These calculated values have been blurred a little, so none is exact

1. monoclinic ordered Hf<sub>0.5</sub>Zr<sub>0.5</sub>O<sub>2</sub> (space group No. 7), tungsten-on-hafnium substitution adjacent to a silicon-on-hafnium substitution (W<sub>Hf</sub>–Si<sub>Hf</sub>), chemically ordered alloy: approximate DFT-HSE06 association energy (isolated defects minus complex) for neutral pair from neutral constituents 0.07 eV
2. wurtzite AlN (space group P63mc), Ge on Al's site next to Zr on Al's site: approximate DFT-HSE06 association energy (isolated defects minus complex) for Ge<sub>Al</sub><sup>+1</sup> + Zr<sub>Al</sub><sup>+1</sup> -> (Ge<sub>Al</sub>–Zr<sub>Al</sub>)<sup>+2</sup> -0.46 eV
3. θ-Al2O3 (space group C2/m), Ga on Al's site next to Mg on Al's site: approximate DFT-HSE06 (−1/0) level relative to the valence band maximum 0.28 eV
4. tetragonal TiO<sub>2</sub> (titanium oxide) (space group No. 141), diffusion of interstitial fluorine, anatase, q = -1: approximate DFT-HSE06 migration barrier for 3D diffusion 0.18 eV
5. monoclinic HfO<sub>2</sub> (space group No. 14), nitrogen interstitial defect adjacent to a nitrogen interstitial defect (N<sub>i</sub>–N<sub>i</sub>): approximate DFT-HSE06 (remark: N_i can rearrange into a lower defect) association energy (isolated defects minus complex) for N<sub>i</sub><sup>-1</sup> + N<sub>i</sub><sup>-1</sup> -> (N<sub>i</sub>–N<sub>i</sub>)<sup>-2</sup> 1.55 eV
6. cubic C (space group No. 227), phosphorus substitutional adjacent to an oxygen substitutional (P<sub>C</sub>–O<sub>C</sub>): approximate DFT-HSE06 association energy (isolated defects minus complex) for neutral pair from neutral constituents 4.26 eV
7. α-SnO, oxygen-site vacancy adjacent to an indium-on-tin substitution (V<sub>O</sub>–In<sub>Sn</sub>): approximate DFT-HSE06 association energy (isolated defects minus complex) for neutral pair from neutral constituents 0.99 eV
8. monoclinic ZrO2 (space group P21/c), Al on Zr's site next to C on O's site: approximate DFT-HSE06 (+1/+2) level relative to the valence band maximum 3.22 eV
9. diamond cubic Si (space group Fd-3m), Al on Si's site next to interstitial Na: approximate DFT-HSE06 association energy (isolated defects minus complex) for Al<sub>Si</sub><sup>-1</sup> + Na<sub>i</sub><sup>+1</sup> -> (Al<sub>Si</sub>–Na<sub>i</sub>)<sup>0</sup> 0.81 eV
10. 4H-SiC (space group No. 186), nitrogen interstitial defect adjacent to a nitrogen interstitial defect (N<sub>i</sub>–N<sub>i</sub>): approximate DFT-HSE06 (remark: N_i can rearrange into a lower defect) association energy (isolated defects minus complex) for N<sub>i</sub><sup>0</sup> + N<sub>i</sub><sup>0</sup> -> (N<sub>i</sub>–N<sub>i</sub>)<sup>0</sup> 2.37 eV
11. alpha-quartz SiO2 (space group P3221), C on O's site next to C on Si's site: approximate DFT-HSE06 (remark: C_O–C_Si(-2) has rearranged away from the named sites) association energy (isolated defects minus complex) for C<sub>O</sub><sup>-2</sup> + C<sub>Si</sub><sup>0</sup> -> (C<sub>O</sub>–C<sub>Si</sub>)<sup>-2</sup> 1.13 eV
12. wurtzite GaN, sulfur-on-nitrogen substitution adjacent to a cadmium-on-gallium substitution (S<sub>N</sub>–Cd<sub>Ga</sub>): approximate DFT-HSE06 (0/+1) level relative to the valence band maximum -0.46 eV
13. rhombohedral AlLaO<sub>3</sub>, oxygen-site vacancy adjacent to a lanthanum-site vacancy (V<sub>O</sub>–V<sub>La</sub>): approximate DFT-HSE06 association energy (isolated defects minus complex) for V<sub>La</sub><sup>-2</sup> + V<sub>O</sub><sup>+2</sup> -> (V<sub>La</sub>–V<sub>O</sub>)<sup>0</sup> 0.59 eV
14. tungstenite (WS<sub>2</sub>) (space group No. 194), chlorine-on-sulfur substitution adjacent to a chlorine-on-sulfur substitution (Cl<sub>S</sub>–Cl<sub>S</sub>): approximate DFT-HSE06 (−1/0) level's depth below the conduction band minimum 0.05 eV
15. β-Ga2O3 (space group C2/m), Ga vacancy: approximate DFT-HSE06 (remark: the host may rearrange around v_Ga(-2); v_Ga can rearrange into a lower defect) (−3/−2) level relative to the valence band maximum 2.24 eV
16. molybdenite (MoS<sub>2</sub>) (space group No. 194), niobium-on-molybdenum substitution adjacent to a fluorine-on-sulfur substitution (Nb<sub>Mo</sub>–F<sub>S</sub>): approximate DFT-HSE06 (−1/0) level's depth below the conduction band minimum 0.42 eV
17. zinc blende GaP, gallium-site vacancy adjacent to a magnesium-on-gallium substitution (V<sub>Ga</sub>–Mg<sub>Ga</sub>): approximate DFT-HSE06 (remark: Mg_Ga–v_Ga can rearrange into a lower defect; v_Ga can rearrange into a lower defect) association energy (isolated defects minus complex) for Mg<sub>Ga</sub><sup>-1</sup> + V<sub>Ga</sub><sup>-3</sup> -> (Mg<sub>Ga</sub>–V<sub>Ga</sub>)<sup>-4</sup> -1.02 eV
18. cubic CdTe, hydrogen interstitial defect adjacent to a phosphorus-on-tellurium substitution (H<sub>i</sub>–P<sub>Te</sub>): approximate DFT-HSE06 association energy (isolated defects minus complex) for P<sub>Te</sub><sup>-1</sup> + H<sub>i</sub><sup>+1</sup> -> (P<sub>Te</sub>–H<sub>i</sub>)<sup>0</sup> 1.04 eV
19. cubic Cu<sub>2</sub>O (copper oxide) (space group No. 224), diffusion of interstitial aluminum, cuprite, q = +3: approximate DFT-r2SCAN (remark: r2SCAN's barrier changed by +0.39 eV from the smaller supercell to the larger, so it may not be converged in the cell's size; The lowest form's or the saddle's largest moves, in the smaller cell and then in HSE06, add up to over 0.8 Å, so HSE06's value is less sure) migration barrier for 3D diffusion 1.01 eV
20. GeO2 (space group P42/mnm), Co migration by the interstitial mechanism, rutile, charge +2, unpaired electrons: 1: approximate DFT-HSE06 (remark: By the program's test, r2SCAN's top is a crossing of two electronic states, and not a smooth saddle; If the spin changes on the way, to 3 unpaired electrons, the barrier in r2SCAN could be as low as 0.66 eV; If the spin changes on the way, to 3 unpaired electrons, the barrier in HSE06 could be as low as 0.41 eV) migration barrier along [0 0 1] 1.36 eV
21. zircon-type ZrSiO<sub>4</sub>, zirconium-site vacancy adjacent to a fluorine-on-oxygen substitution (V<sub>Zr</sub>–F<sub>O</sub>): approximate DFT-HSE06 (remark: v_Zr(-4) may not be converged) association energy (isolated defects minus complex) for Fermi level in the middle of the gap 2.09 eV
22. cubic GaAs (gallium arsenide) (space group No. 216), diffusion of interstitial boron, zinc-blende, q = -1: approximate DFT-r2SCAN migration barrier for 3D diffusion 0.72 eV
23. CuAu-type In<sub>0.5</sub>Ga<sub>0.5</sub>As, zinc-on-gallium substitution adjacent to a tellurium-on-arsenic substitution (Zn<sub>Ga</sub>–Te<sub>As</sub>), chemically ordered alloy: approximate DFT-HSE06 association energy (isolated defects minus complex) for neutral pair from neutral constituents 1.41 eV
24. MgO (space group Fm-3m), C migration by the vacancy mechanism, rock-salt, on O's site, paired with a vacancy of O, charge -2: approximate DFT-r2SCAN migration barrier for 3D diffusion 4.81 eV
25. wurtzite ZnO, sulfur-on-oxygen substitution adjacent to a nitrogen-on-oxygen substitution (S<sub>O</sub>–N<sub>O</sub>): approximate DFT-HSE06 (remark: N_O–S_O(+4) may not be converged; N_O–S_O can rearrange into a lower defect) (+3/+4) level relative to the valence band maximum 0.76 eV
26. cubic AlAs (aluminum arsenide) (space group No. 216), diffusion of interstitial nitrogen, zinc-blende, q = -1: approximate DFT-r2SCAN migration barrier for 3D diffusion 1.63 eV
27. cubic CaF<sub>2</sub> (calcium fluoride) (space group No. 225), vacancy-assisted diffusion of substitutional nickel on calcium sites, fluorite-type, q = -2, unpaired electrons: 2: approximate DFT-r2SCAN migration barrier for 3D diffusion 1.66 eV
28. zinc-blende SiGe (space group F-43m), P on Si's site next to P on Si's site, an ordered alloy: approximate DFT-HSE06 (remark: P_Si–P_Si(+2) can rearrange into a lower defect; P_Si–P_Si can rearrange into a lower defect; P_Si(+1) can rearrange into a lower defect) association energy (isolated defects minus complex) for P<sub>Si</sub><sup>+1</sup> + P<sub>Si</sub><sup>+1</sup> -> (P<sub>Si</sub>–P<sub>Si</sub>)<sup>+2</sup> -0.54 eV